Within ML-r2SCAN+rVV10, TlInPaBr6 in P-31c is found to have a hole effective mass of 20.5 m₀.
Within ML-HSE06 hybrid DFT, monoclinic Ba$_2$AlGeN in P2$_1$/m is found to have a hole effective mass of 0.263 m₀.
Within ML-r2SCAN+U+rVV10, trigonal HfVI$_6$ in P$\bar{3}$1m is found to have a hole effective mass of 10.1 m₀.
cubic Ra$_2$YTaO$_6$ in Fm$\bar{3}$m was studied in ML-r2SCAN meta-GGA, where its hole effective mass equals 2.41 m₀.
Within ML-r2SCAN+rVV10, triclinic AgPbBiCl$_6$ in P$\bar{1}$ is found to have a hole effective mass of 2.58 m₀.
monoclinic Li$_5$WO$_5$ in C2/m was studied in ML-r2SCAN+U, where its hole effective mass equals 5.8 m₀.
tetragonal CuGa$_3$P$_2$Se$_2$ in P$\bar{4}$m2 was studied in ML-r2SCAN, without spin-orbit coupling, averaged at 300 K, over all directions, where its direction-averaged hole mass equals 0.68 m₀.
orthorhombic LaScO$_3$ in Pnma was studied in ML-r2SCAN meta-GGA, where its hole effective mass equals 2.38 m₀.